Machine-learning estimates, not calculations

alpha-quartz SiO2, one Fe atom in place of a host Si atom adjacent to a single Zr atom replacing Si / estimated HSE06 / binding energy (positive if they attract) (Fe_Si(-1) + Zr_Si(0) → Fe_Si–Zr_Si(-1)) -0.02 eV
wurtzite ZnO, P on O's site next to interstitial Ni / estimated HSE06 / complex binding energy with E_F at the conduction band's bottom 0.78 eV
ferroelectric orthorhombic HfO2, F_i defect paired with Sn at a site normally held by Hf at nearest-neighbour distance / ML-HSE06 / binding energy (positive if they attract) (Sn_Hf(-2) + F_i(-1) → Sn_Hf–F_i(-3)) 0.3 eV
Al2O3, interstitial Cr atoms in the +2 charge state, corundum / ML-predicted r2SCAN / migration barrier 3.93 eV
ZrO2 [P42/nmc], La(i) with charge +3, tetragonal / ML-predicted r2SCAN / migration barrier 2.46 eV
4H-SiC, complex of the Co interstitial and the Si monovacancy at nearest-neighbour separation / estimated HSE06 / neutral binding energy 4.65 eV
β-Ga2O3, N on the O site paired with P on the Ga site / estimated HSE06 (remark: shallow levels aren't counted) / charge transition level (+3/+2) below the conduction band minimum 3.35 eV
wurtzite GaN, Ga_i defect as a nearest neighbour of C occupying one Ga site / ML-predicted HSE06 / complex binding energy, C_Ga(+1) + Ga_i(+3) → C_Ga–Ga_i(+4) 1.16 eV
bulk hexagonal BN, substitutional As on the N site paired with an extra Na atom between lattice sites at nearest-neighbour distance / surrogate HSE06 / energy released by the reaction As_N(+1) + Na_i(+1) → As_N–Na_i(+2) -0.65 eV
bulk 2H-WS2, nearest-neighbour configuration of Sn substituting for W and an extra N atom between lattice sites / ML-estimated HSE06 / binding energy (positive if they attract) (Sn_W(-1) + N_i(0) → Sn_W–N_i(-1)) 1.15 eV